Machine-learning estimates, not calculations

Q: What does surrogate r²SCAN+rVV10 give for Li(100) on top of β-Co(110)?
A: The interfacial work of separation is 2.41 J/m^2.

Q: What does surrogate r²SCAN+rVV10 give for Cu(111) on top of HfW<sub>2</sub>(100)?
A: The interfacial work of separation is 3.84 J/m^2.

Task: estimate the surrogate r²SCAN+rVV10 result for Tl(0001) bonded to fluorite-type BaF<sub>2</sub>(111) (remark: this method failed a lab check: a work of adhesion's change between two substrates).
Answer: interfacial work of separation 0.36 J/m^2

Task: estimate the surrogate r²SCAN+rVV10 result for AlInP<sub>2</sub>(100) [zincblende (110)] on top of NdGaO<sub>3</sub>(001).
Answer: interfacial work of separation 1.93 J/m^2